Surrogate-model predictions

ML-estimated r²SCAN+rVV10 gives DyCl3(001) [Cmcm] with a PdTe(0001) [P63/mmc] overlayer (remark: this method failed a lab check: work of separation) a work of separation of 0.39 J/m².

ML-estimated r²SCAN+rVV10 gives TbAs(100) [Fm-3m] with a Cu(111) [Fm-3m] overlayer a work of separation of 1.84 J/m².

ML-estimated r²SCAN+rVV10 gives Fm-3m K2Te(110) on I4mm BaSrTi2O6(100) [perovskite (110)] a work of separation of 0.51 J/m².

ML-estimated r²SCAN+rVV10 gives ZrMo2(111) [Fd-3m] with a PdSb2(111) [Pa-3] overlayer a work of separation of 4.06 J/m².

ML-estimated r²SCAN+rVV10 gives Lu(10-10) [P63/mmc] with a HfB2(11-20) [P6/mmm] overlayer a work of separation of 4.87 J/m².

ML-estimated r²SCAN+rVV10 predicts that CuPd(110) on Nb2O5(110) (B-type pentoxide structure) (remark: this method failed a lab check: a work of adhesion's change between two substrates) has a work of separation of 1.13 J/m².

ML-estimated r²SCAN+rVV10 gives YOF(0001) covered by Ba(110) (remark: this method failed a lab check: a work of adhesion's change between two substrates) a work of separation of 0.53 J/m².

ML-estimated r²SCAN+rVV10 gives Ta2AlC(0001) [P63/mmc] with a LuMg(100) [Pm-3m] overlayer a work of separation of 3.57 J/m².

ML-estimated r²SCAN+rVV10 predicts that K(100) [Im-3m] with a LaTe(100) [Fm-3m] overlayer has a work of separation of 0.31 J/m².

ML-estimated r²SCAN+rVV10 predicts that Pm-3m LaPd3(111) on R-3m Bi2Te3(0001) (remark: this method failed a lab check: work of separation) has a work of separation of 1.15 J/m².

ML-estimated r²SCAN+rVV10 predicts that NbN(10-12) [P-6m2] with a Co2MnGe(100) [Fm-3m] overlayer has a work of separation of 4.55 J/m².

ML-estimated r²SCAN+rVV10 gives tetragonal zirconia-structured HfO2(101) covered by Ti(0001) (remark: this method failed a lab check: a work of adhesion's change between two substrates) a work of separation of 2.73 J/m².